Estimates for ideal, clean interfaces

Compound	Method	Remark	Work of separation [J m⁻²]
I4/mmm Pt2Si(112) on R-3m RbDyO2(10-11)	estimated r²SCAN+rVV10	this method failed a lab check: work of separation	1.16
SrSn (001) [Cmcm] on a NiSb (10-10) [P6_3/mmc] substrate	estimated r²SCAN+rVV10	-	1.34
NiAl(110) on LiTaO3(11−20) (lithium niobate structure)	estimated r²SCAN+rVV10	this method failed a lab check: a work of adhesion's change between two substrates	0.95
MoS2 (0001) [P6_3/mmc] on a ZnGeAs2 (101) [I-42d] substrate	estimated r²SCAN+rVV10	-	0.23
Fm-3m Co(111) on R-3m CaCN2(11-20)	estimated r²SCAN+rVV10	this method failed a lab check: work of separation	0.79
MoSi2 (110) [I4/mmm] on a CeO2 (111) [Fm-3m] substrate	estimated r²SCAN+rVV10	this method failed a lab check: work of separation	1.62
I4/mmm NbGa3(101) on I4/mcm Hf2Si(211)	estimated r²SCAN+rVV10	-	3.38
Mo (110)/Si2N2O (010) (sinoite type) stack	estimated r²SCAN+rVV10	this method failed its lab check	2.68
I4/mmm In(001) on P-1 HfZrO4(110) [baddeleyite (110)]	estimated r²SCAN+rVV10	this method failed a lab check: work of separation	0.79
Cd(0001) on Al-ended Nb2AlC(0001) (211 MAX structure)	estimated r²SCAN+rVV10	this method has passed no lab check, and failed one on pairs that react	1.83
Co2FeAl (111) [Fm-3m] on a ScNi2 (100) [Fd-3m] substrate	estimated r²SCAN+rVV10	-	4.18
C (0001) [P6_3/mmc] on a NbAs2 (20-1) [C2/m] substrate	estimated r²SCAN+rVV10	-	0.42
W (100) [Pm-3n] on an YB2 (10-11) [P6/mmm] substrate	estimated r²SCAN+rVV10	-	4.29
Pr2O2S (0001) [P-3m1] on a GaGeTe (0001) [R-3m] substrate	estimated r²SCAN+rVV10	-	0.42
CdSe (100) [F-43m] on a MgSe (100) [Fm-3m] substrate	estimated r²SCAN+rVV10	-	0.38
FePt (001) [P4/mmm] on a NdPt2 (100) [Fd-3m] substrate	estimated r²SCAN+rVV10	-	4.06
Pm-3m HoTl(100) on Cmc21 Si2N2O(100)	estimated r²SCAN+rVV10	this method failed a lab check: work of separation	3.82
Pm-3m TaIr3(100) on I4/mcm Ta2Si(101)	estimated r²SCAN+rVV10	-	5.42
P6/mmm TiB2(0001) on Pm-3m LaB6(111)	estimated r²SCAN+rVV10	-	4.32
PaN (111) [Fm-3m] on a PtTe (0001) [R-3m] substrate	estimated r²SCAN+rVV10	-	2.22
NbTe4 (100) [P4/mcc] on a RbIO3 (11-20) [R3m] substrate	estimated r²SCAN+rVV10	this method failed a lab check: work of separation	0.29
GaSe (0001) [P-6m2] on a MgGeO3 (11-1) [C2/c] substrate	estimated r²SCAN+rVV10	-	0.37
SnF4 (001) [I4/mmm] on a WSe2 (0001) [P6_3/mmc] substrate	estimated r²SCAN+rVV10	-	0.2
I4/mcm TiSb2(110) on C2/c Ta2O5(100)	estimated r²SCAN+rVV10	this method failed a lab check: work of separation	0.97